These calculated values have been blurred a little, so none is exact.

Within approximate r2SCAN, the migration barrier for 3D diffusion for W-vacancy-assisted migration of W-site Ru in wolfram (#229, bcc) comes to about 1.7 eV.
In approximate HSE06, the [0 1 0] migration barrier associated with migration of the Ge interstitial in indium gallium zinc oxide (#10, ordered crystalline, 2+ charge state) is about 1.54 eV.
For migration of the N interstitial in carborundum (#216, 3C, neutral charge state, unpaired electrons: 1), the approximate r2SCAN migration barrier for 3D diffusion is about 2.05 eV.
For a system consisting of Ge migration by the interstitial mechanism in LiTaO3 (R3c, rhombohedral, charge +4), the approximate r2SCAN migration barrier for 3D diffusion is 3.42 eV.
The approximate HSE06 prediction for the [0 1 0] migration barrier of migration of the Au interstitial in indium gallium zinc oxide (#10, ordered crystalline, 1+ charge state) (remark: r2SCAN's barrier changed by +0.31 eV from the smaller supercell to the larger, so it may not be converged in the cell's size) is 0.75 eV.
For migration of the Sn interstitial in yttrium(III) oxide (#206, bixbyite, neutral charge state) (remark: The lowest form's or the saddle's largest moves, in the smaller cell and then in HSE06, add up to over 0.8 Å, so HSE06's value is less sure), the migration barrier for 3D diffusion expected from approximate r2SCAN is about 1.66 eV.
The approximate HSE06 number for the migration barrier for 3D diffusion of migration of the H interstitial in boron monoarsenide (#216, zinc-blende, 1+ charge state) is 0.61 eV.
[approximate HSE06] The migration barrier within the (0 0 1) plane for migration of the W interstitial in gallium(III) nitride (#186, wurtzite, 3+ charge state, unpaired electrons: 1) is 1.46 eV.
Evaluating the migration barrier for 3D diffusion for Ge-vacancy-assisted migration of Ge-site P in germanium (#227, diamond-cubic, 2- charge state, unpaired electrons: 1) (remark: At the lowest form or the saddle a carrier is only weakly bound, and spreads over much of the supercell) with approximate r2SCAN gives 1.4 eV.
In the approximate r2SCAN description of migration of the Pt interstitial in germanium oxide (#136, rutile, 2+ charge state), the [0 0 1] migration barrier is about 1.1 eV.
For migration of the B interstitial in beryllia (#186, wurtzite, 3+ charge state) (remark: r2SCAN's barrier changed by +0.32 eV from the smaller supercell to the larger, so it may not be converged in the cell's size), approximate HSE06 gives the migration barrier for 3D diffusion as 1.75 eV.
Evaluating the migration barrier for 3D diffusion for Sn migration by the interstitial mechanism in InP (F-43m, zinc-blende, charge +2) with approximate r2SCAN gives 0.55 eV.
If you need the migration barrier for 3D diffusion for migration of the Si interstitial in gallium(III) phosphide (#216, zinc-blende, 2+ charge state), approximate HSE06 gives 0.86 eV.
Method: approximate r2SCAN; property: migration barrier for 3D diffusion; structure: migration of the Zn interstitial in boron monoarsenide (#216, zinc-blende, 2+ charge state); value: 1.32 eV.
